Estimated by a model fitted to DFT

ML-predicted r2SCAN+rVV10 predicts that a Ti₅Te₄ (100) [I4/m]/Ni₂Si (001) [Pnma] stack has a work of separation of 1.58 J m⁻². ML-predicted r2SCAN+rVV10 predicts that a BaSe₃ (100) [P4̄2₁m]/AlSb (111)B [F4̄3m] stack has a work of separation of 1.3 J m⁻². ML-predicted r2SCAN+rVV10 predicts that a HfZrO₄ (001) [P1̄] [baddeleyite (001)]/Ga₂O₃ (011̄2) [R3̄c] stack has a work of separation of 2.56 J m⁻². ML-predicted r2SCAN+rVV10 predicts that a MnO₂ (110) [P4₂/mnm]/Ba₃P₄ (110) [Fdd2] stack has a work of separation of 1.53 J m⁻². ML-predicted r2SCAN+rVV10 gives a LiPb (011̄2) [R3̄m]/ScNi₂ (111) [Fd3̄m] stack a work of separation of 2.17 J m⁻². ML-predicted r2SCAN+rVV10 gives Im-3m V(110) on R-3c Ba3W2O9(01-12) (remark: this method failed a lab check: work of separation) a work of separation of 1.91 J m⁻². ML-predicted r2SCAN+rVV10 predicts that a Hf (0001) [P6₃/mmc]/GaBO₃ (101̄4) [R3̄c] stack (remark: this method failed a lab check: work of separation) has a work of separation of 2.75 J m⁻². ML-predicted r2SCAN+rVV10 predicts that a MoB₂ (011̄2) [R3̄m]/Ho₂O₂Se (011̄1) [P3̄m1] stack (remark: this method failed a lab check: work of separation) has a work of separation of 1.59 J m⁻². ML-predicted r2SCAN+rVV10 predicts that an Y₃Ge₅ (011) [Fdd2]/AgCuS (010) [Cmcm] stack (remark: this method failed a lab check: work of separation) has a work of separation of 1.38 J m⁻². ML-predicted r2SCAN+rVV10 predicts that a TaRu (101) [P4/mmm]/MoGe₂ (001) [Pnma] stack has a work of separation of 3.99 J m⁻². ML-predicted r2SCAN+rVV10 gives a HfN (100) [Fm3̄m]/NbIr (110) [P4/mmm] stack a work of separation of 3.39 J m⁻². ML-predicted r2SCAN+rVV10 predicts that a PrH₂ (111) [Fm3̄m]/Cr₃C (001) [Pnma] stack has a work of separation of 2.82 J m⁻². ML-predicted r2SCAN+rVV10 predicts that a TmIn₃ (100) [Pm3̄m]/MgSb₂O₆ (100) [P4₂/mnm] stack (remark: this method failed a lab check: work of separation) has a work of separation of 3.06 J m⁻². ML-predicted r2SCAN+rVV10 gives a TaTe₄ (100) [P4/mcc]/Ti₅Si₄ (101) [P4₁2₁2] stack a work of separation of 1.71 J m⁻². ML-predicted r2SCAN+rVV10 gives Fm-3m Co2MnSi(110) on P4/nmm PrOI(001) (remark: this method failed a lab check: work of separation) a work of separation of 0.33 J m⁻². ML-predicted r2SCAN+rVV10 gives a Mg₂Si (111) [Fm3̄m]/RbLuS₂ (101̄4) [R3̄m] stack a work of separation of 0.65 J m⁻². ML-predicted r2SCAN+rVV10 gives a Gd₂BiO₂ (103) [I4/mmm]/Ta (110) [Im3̄m] stack a work of separation of 2.72 J m⁻². ML-predicted r2SCAN+rVV10 gives a Pd₂Ge (101̄0) [P6̄2m]/Nb₃Ge (110) [Pm3̄n] stack a work of separation of 4.29 J m⁻². ML-predicted r2SCAN+rVV10 gives a Mg (0001) [P6₃/mmc]/MoTe₂ (001) [P2₁/m] stack a work of separation of 0.6 J m⁻². ML-predicted r2SCAN+rVV10 predicts that I4/mmm Gd2BiO2(103) on F-43m AlP(110) (remark: this method failed a lab check: work of separation) has a work of separation of 1.12 J m⁻². ML-predicted r2SCAN+rVV10 gives a PrMg (100) [Pm3̄m]/HfMo₂ (111) [Fd3̄m] stack a work of separation of 3.34 J m⁻². ML-predicted r2SCAN+rVV10 gives a Ba₃SnO (100) [Pm3̄m]/Cu₂ZnGeTe₄ (001) [I4̄] stack (remark: this method failed a lab check: work of separation) a work of separation of 1.93 J m⁻². ML-predicted r2SCAN+rVV10 predicts that a TiSi₂ (010) [Fddd]/MnF₂ (100) [P4₂/mnm] stack (remark: this method failed a lab check: work of separation) has a work of separation of 0.88 J m⁻². ML-predicted r2SCAN+rVV10 gives a Na (110) [Im3̄m]/MnSb (101̄0) [P6₃/mmc] stack a work of separation of 1.26 J m⁻². ML-predicted r2SCAN+rVV10 gives a Nb₂GaC (0001) [P6₃/mmc]/CsPbBr₃ (010) [Pnma] stack (remark: this method failed a lab check: work of separation) a work of separation of 1.75 J m⁻². ML-predicted r2SCAN+rVV10 predicts that P4/mbm Ta3B2(100) on I41/a SrZnF4(101) (remark: this method failed a lab check: work of separation) has a work of separation of 2.17 J m⁻². ML-predicted r2SCAN+rVV10 predicts that a W (100) [Pm3̄n]/Tm (101̄0) [P6₃/mmc] stack has a work of separation of 3.86 J m⁻². ML-predicted r2SCAN+rVV10 gives F-43m AlAs(110) on Pna21 ZnGeN2(010) a work of separation of 1.66 J m⁻². ML-predicted r2SCAN+rVV10 predicts that an InGaSb₂ (100) [P4̄m2] [zincblende (110)]/MgPSe₃ (0001) [R3̄] stack has a work of separation of 0.22 J m⁻². ML-predicted r2SCAN+rVV10 predicts that Pm-3m TiRe(110) on Cmcm TiSi2(021) has a work of separation of 4.37 J m⁻². ML-predicted r2SCAN+rVV10 gives a NbN (100) [Fm3̄m]/ZnAl₂Se₄ (100) [I4̄] stack (remark: this method failed a lab check: work of separation) a work of separation of 0.61 J m⁻². ML-predicted r2SCAN+rVV10 predicts that a ScAl₃ (111) [Pm3̄m]/BaAg₅ (0001) [P6/mmm] stack has a work of separation of 2.27 J m⁻².